# ML estimates for possibly hypothetical materials (not first-principles results)

1. monolayer HfSe2 on VTe2: ML-r²SCAN+rVV10 with HSE06 band edges (remark: this method failed a lab check) E<sub>c</sub> − E<sub>F</sub> at the interface 0.27 eV
2. BaN<sub>3</sub> [R-3m, No. 166], N–Ba exchange defect, charge: 0: ML-DFT (r2SCAN) total energy change on exchanging the positions of two nearby atoms 6.74 eV
3. Pt(111)–cubic perovskite-type KMgF<sub>3</sub>(110) interface: ML-r²SCAN+rVV10 with HSE06 band edges E<sub>c</sub> − E<sub>F</sub> at the interface 4.47 eV
4. K2CuVS4 [Fddd]: ML-r²SCAN and r²SCAN+rVV10 static k value 7.8
5. Y<sub>2</sub>InAu [P-4n2, No. 118]: ML-DFT (r2SCAN) rigidity modulus 29.6 GPa
6. LiMn<sub>6</sub>Cu<sub>7</sub> (001) surface [C2/m, No. 12]: ML-DFT (r2SCAN) workfunction 3.54 eV
7. In<sub>2</sub>Ga<sub>3</sub>Bi<sub>3</sub>Pd<sub>11</sub>Au<sub>5</sub> [P6/mmm, No. 191]: ML-DFT (r2SCAN) plasma frequency 4.31 eV
8. Fe(110)–X1 oxyorthosilicate-type La<sub>2</sub>SiO<sub>5</sub>(100) interface: ML-r²SCAN+rVV10 (remark: this method failed a lab check) ideal work of separation 1.30 J/m^2
9. a-Al<sub>0.53</sub>Si<sub>0.4</sub>B<sub>0.07</sub>O<sub>0.73</sub>N<sub>0.647</sub>: ML-r²SCAN+rVV10 (remark: a learned potential made the glass) mass density ρ<sub>m</sub> 2.93 g/cc
10. Sr<sub>3</sub>YO<sub>4</sub> [Pm-3m, No. 221]: ML-hybrid DFT (HSE06) predicted energy gap 0.00 eV
11. B<sub>4</sub>Ir [C2/m, No. 12]: ML-DFT (r2SCAN) plasma frequency 3.62 eV
12. SrLa<sub>2</sub>Co<sub>3</sub>O<sub>9</sub> [P-3, No. 147]: ML-hybrid DFT (HSE06) predicted energy gap 0.00 eV
13. Ca2AlBi [P4/mmm]: ML-hybrid DFT (HSE06) predicted energy gap 0.00 eV
14. α-In<sub>2</sub>Se<sub>3</sub> monolayer (tetrahedral In down) in contact with Zn(10-10): ML-r²SCAN+rVV10 unrelaxed W<sub>sep</sub> 0.31 J/m^2
15. MgEr/AlN(000-1) Schottky junction: ML-r²SCAN with HSE06 band edges (remark: this method failed a lab check; 4f levels left out) E<sub>c</sub> − E<sub>F</sub> at the interface 1.74 eV
16. AuV/HfO<sub>2</sub>: ML-DFT (r2SCAN) (remark: a learned potential made the glass; this method failed a lab check) metal gate effective work function 4.13 eV
17. Tl<sub>3</sub>V<sub>2</sub>Pt<sub>9</sub> [Immm, No. 71]: ML-DFT (r2SCAN) plasma frequency 2.61 eV
18. B<sub>2</sub>TeS<sub>2</sub> [Pm, No. 6]: ML-r²SCAN+rVV10 E<sub>f</sub> -0.23 eV per atom
19. Ca2CoTaO6 [P21/m]: ML-r²SCAN+U CBM effective mass 13.6 m0
20. Y<sub>3</sub>Au<sub>3</sub>Bi<sub>4</sub> [I-43d, No. 220], In<sub>Bi</sub> center: ML-hybrid DFT (HSE06) (remark: further charges may be stable) E(0/+) - E<sub>VBM</sub> 0.18 eV
21. a-Sr<sub>26</sub>C<sub>74</sub> (2.924 g/cm3): ML-r²SCAN+rVV10 (remark: a learned potential made the glass) formation energy relative to the pure elements 0.03 eV per atom
22. AlSbO3 [P6322]: ML-DFT (r2SCAN) (remark: without LO-TO splitting) highest Γ-point phonon frequency 823 cm^-1
23. ThFeAl [P-62m, No. 189]: ML-DFT (r2SCAN) plasma frequency 2.25 eV
24. Ca<sub>3</sub>CdSe<sub>4</sub> [Pmn2<sub>1</sub>, No. 31]: ML-DFT (r2SCAN) ε<sub>∞</sub> (r2SCAN) 4.22